Estimated by a model fitted to DFT

film of LaSe(100) (Fm3̄m) on BaZnO₂(011̄2) (P3₁21)
functional: estimated r2SCAN+rVV10
remark: this method failed a lab check: work of separation
work of separation: 1.39 J/m²

film of Co₂MnSn(110) (Fm3̄m) on Ti₄O₅(101) (I4/m)
functional: estimated r2SCAN+rVV10
work of separation: 3.12 J/m²

film of LaSeF(101̄0) (P6₃/mmc) on Ba₃TiS₅(001) (I4/mcm)
functional: estimated r2SCAN+rVV10
work of separation: 0.79 J/m²

film of Ti₂AlN(0001) (P6₃/mmc) on Pd(110) (Fm3̄m)
functional: estimated r2SCAN+rVV10
work of separation: 5.39 J/m²

film of Nd(0001) (P6₃/mmc) on BeSe(111)A (F4̄3m)
functional: estimated r2SCAN+rVV10
remark: this method failed a lab check: work of separation
work of separation: 1.93 J/m²

film of Na(110) (Im3̄m) on LaCu₂(101̄0) (P6/mmm)
functional: estimated r2SCAN+rVV10
work of separation: 1.27 J/m²

Fm-3m Co2FeAl(110) on P63/mmc Dy(10-10)
functional: estimated r2SCAN+rVV10
work of separation: 3.05 J/m²

CuPd(110) on top of orthorhombic perovskite-structured LaScO₃(010)
functional: estimated r2SCAN+rVV10
remark: this method failed a lab check: a work of adhesion's change between two substrates
work of separation: 1.37 J/m²

film of YNiSb(110) (F4̄3m) on ThNiSn(110) (F4̄3m)
functional: estimated r2SCAN+rVV10
work of separation: 3.2 J/m²

Pnma ZrPtGe(100) on Cmcm TiSi2(010)
functional: estimated r2SCAN+rVV10
work of separation: 3.55 J/m²

P-3m1 SiTe2(0001) on P-4m2 Si3Ge(210) [diamond structure (310)]
functional: estimated r2SCAN+rVV10
remark: this method failed a lab check: work of separation
work of separation: 1.2 J/m²

film of DyH₂(111) (Fm3̄m) on YPt₂(111) (Fd3̄m)
functional: estimated r2SCAN+rVV10
work of separation: 2.48 J/m²

film of ScRh₃(100) (Pm3̄m) on WSe₂(0001) (P6₃/mmc)
functional: estimated r2SCAN+rVV10
remark: this method failed a lab check: work of separation
work of separation: 1.48 J/m²

film of TaO₂(100) (P4₂/mnm) on PtIn₂(111) (Fm3̄m)
functional: estimated r2SCAN+rVV10
work of separation: 0.49 J/m²

CuAu(101) on top of fluorite-structured CeO₂(110)
functional: estimated r2SCAN+rVV10
remark: this method failed a lab check: a work of adhesion's change between two substrates
work of separation: 1 J/m²

Li(110) on LaB6(111) (calcium hexaboride structure)
functional: estimated r2SCAN+rVV10
remark: this method has passed no lab check, and failed one on pairs that react
work of separation: 1.43 J/m²